Estimated by a model fitted to DFT

Formula & Symmetry & Case & Theory & Result \\
\hline
monoclinic HfO2 & P21/c & first-neighbour pair formed by one Lu atom in place of a host Hf atom and a vacant Hf site & surrogate HSE06 & binding energy associated with Lu_Hf(-1) + v_Hf(0) → Lu_Hf–v_Hf(-1) 0.25 eV \\
α-GaN & - & single Ga vacancy with Ta at a site normally held by Ga as its nearest neighbour & ML-estimated HSE06 & binding energy associated with Ta_Ga(+2) + v_Ga(-1) → Ta_Ga–v_Ga(+1) 1.88 eV \\
4H-SiC & P63mc & Sc on the Si sublattice paired with substitutional Ru on the Si site at nearest-neighbour distance & estimated HSE06 & energy lowering upon pairing, Ru_Si(-1) + Sc_Si(-1) → Ru_Si–Sc_Si(-2) -0.2 eV \\
zinc-blende GaAs & F-43m & 1NN complex of substitutional Si on the Ga site with an extra N atom between lattice sites & ML-predicted HSE06 & binding energy for Si_Ga(+1) + N_i(0) → Si_Ga–N_i(+1) 0.39 eV \\
wurtzite AlN & P63mc & complex of the Mo_Al substitutional defect and a single Zn atom replacing Al at nearest-neighbour separation & ML-estimated HSE06 & pair binding energy (Mo_Al(+3) + Zn_Al(-1) → Mo_Al–Zn_Al(+2)) 1.55 eV \\
beta-Ga2O3 & C2/m & Fe-on-Ga substitution immediately neighbouring Ag substituting for Ga & surrogate HSE06 & binding energy (positive if they attract) (Ag_Ga(-1) + Fe_Ga(0) → Ag_Ga–Fe_Ga(-1)) 0.26 eV \\